Estimates for ideal, clean interfaces

Within estimated r²SCAN+rVV10, SmRh(110)/TiS2(0001) (remark: this method failed a lab check: work of separation) is found to have a separation work of 2 J m⁻².
Pt(100)/RbLaS2(10-14) was studied in estimated r²SCAN+rVV10 (remark: this method failed a lab check: work of separation), where its separation work equals 1.6 J m⁻².